MnTa4C3 [P6_3/mmc] was studied in ML-r²SCAN, where its average linear thermal expansion coefficient at room temperature equals 6 ppm/°C.

ML platinum disulfide supported on ruthenium(0001) was studied in ML-r²SCAN+rVV10, where its unrelaxed W_sep equals 2.0 J m⁻².

Within ML-r²SCAN, V2Ga5 on CdTe(001) is found to have an interfacial energy per unit area (γ_int) of 1.0 J m⁻².

Nb3Rh/SiGe(001) was studied in ML-r²SCAN, where its interfacial energy per unit area (γ_int) equals 0.2 J m⁻².

Within ML-r²SCAN+rVV10, B1 holmium monosulfide (100) with a tetragonal bismuth oxychloride (001) overlayer (remark: this method failed a lab check) is found to have a work of separation (WoS) of 0.9 J m⁻².

Within ML-r²SCAN, Zn2AgF6 [P-31m] is found to have a shear modulus of 22 GPa.

Within ML-r²SCAN+rVV10 with HSE06 band edges, AgMg(110) on C(110) (diamond structure) is found to have a Schottky barrier height for electrons of 4.1 eV.

Within ML-r²SCAN, Cu2Ba3 [P-3m1] is found to have a bulk modulus K of 14 GPa.

amorphous Ga5Ge44Sb27S24 (at.%) was studied in ML-r²SCAN+rVV10 (remark: a learned potential made the glass), where its dens. equals 4.9 g cm⁻³.

Al on Zn's site in Zn2SnO4 [Imma] was studied in ML-r²SCAN with HSE06 band edges (remark: further charges may be stable), where its (+1/0) charge transition level above the VBM equals 2.8 eV.

Within ML-r²SCAN+rVV10, amorphous GeO2-TeO2 (molar ratio 82:18) (remark: a learned potential made the glass) is found to have a dens. of 4.1 g cm⁻³.

Within ML-r²SCAN, amorphous silicon strontium tantalum oxynitride (Sr/(Si+Sr+Ta) = 0.34, Ta/(Si+Sr+Ta) = 0.14, N/(N+O) = 0.37) (remark: a learned potential made the glass) is found to have a formation energy E_f of -2.3 eV per atom.